A machine-learned model estimated all of the following values to approximate the stated functional; they are not calculations or measurements. Some random noise has been added.

Entry for a film of Pt3Sn(111) on O-ended delafossite-type PdCoO2(0001) with O impurities at 1.0e15 cm⁻² at the interface (remark: this method has passed no lab check, and failed one on pairs that react): ML-estimated r2SCAN+rVV10 relaxed interfacial work of separation = 1.5 J/m2.
The ML-estimated r2SCAN prediction for the segregation energy (best interface site versus semiconductor bulk, negative values favour pile-up) of Be occupying one Si site sitting between the CaSi film and the Si(110) surface (remark: an idealized interface) is about -1.38 eV.
Density functional theory with ML-estimated HSE06 puts the neutral complex binding energy for the first-neighbour pair formed by one Cu atom in place of a host Ge atom and substitutional Ru on the Si site in SiGe at 0.6 eV.
Checked the ML-estimated r2SCAN energy of segregation (dopant at the optimal interface site minus dopant in the semiconductor) for interstitial Nb in the interfacial region of amorphous Si0.7Ge0.3O2/Si(001) (remark: an idealized interface; a learned potential made the glass) and got -3.7 eV.
Applied to interstitial Pd and an interstitial Zr atom side by side in Si, ML-estimated HSE06 gives the pair stabilization energy (energy saved by combining two neutral defects into a neutral complex) as 1.4 eV.
The defect-defect binding energy for the nearest-neighbour configuration of Co occupying one Ge site and W on the Ge sublattice in SiGe (F-43m) (remark: all defects neutral), according to ML-estimated HSE06, is 0.4 eV.
Turning to a single N interstitial directly beside a single Sn atom replacing Ti in anatase TiO2, the ML-estimated HSE06 neutral-pair binding energy (positive when the pair is more stable than its separate neutral parts) amounts to -0.06 eV.
ML-estimated r2SCAN best-site segregation energy for substitutional Se on the Si site in the interfacial region of amorphous Ta0.8Zr0.2O2.4/SiGe3(001) (remark: an idealized interface; a learned potential made the glass): -1.3 eV.
For the interstitial trapping energy (energy before capture minus energy after, neutral charge states throughout) of interstitial Ag added to the vacancy-dopant cluster NV in silicon, ML-estimated HSE06 yields 4.2 eV.
According to ML-estimated r2SCAN, the segregation energy (negative when the best interface site is more stable than a site inside the semiconductor) for Be occupying one Si site sitting between the Mg film and the SiGe(110) surface (remark: an idealized interface) equals -0.7 eV.
The ML-estimated HSE06 value of the neutral-pair binding energy for germanium containing an interstitial C atom and interstitial S as nearest neighbours is 1.46 eV.
With ML-estimated HSE06, the association energy (energy released on pairing, with all species neutral) for the C_O substitutional defect in the first coordination shell of As substituting for Ti in tetragonal SrTiO3 is about 2.93 eV.
Density functional theory with ML-estimated HSE06 puts the neutral-state binding energy for a complex of a single Cl interstitial and a substitutional Ge atom at nearest-neighbour separation in Si at about 0.1 eV.
The table lists the ML-estimated HSE06 neutral-pair binding energy for a vacancy on the C sublattice as a nearest neighbour of As on the C sublattice in SiC (F-43m) as 2.07 eV.
For the relaxed work of separation (impurity left on the energetically preferred surface) of the In(101)/BaF2(111) (fluorite structure) stack with 1.1e15 S atoms per square centimetre between the layers (remark: not checked against measurements), ML-estimated r2SCAN yields about 0.2 J/m2.
Modelling the Cd_La substitutional defect and a single H atom replacing O on neighbouring sites in hexagonal La2O3 (remark: all defects neutral) with ML-estimated HSE06, one finds that the pair binding energy is about 1.55 eV.
Method: ML-estimated HSE06; property: neutral binding energy (referenced to the two isolated neutral defects, positive if pairing is favoured); structure: W on a host lattice site next to the Pt_Si substitutional defect in Si; value: 0.7 eV.
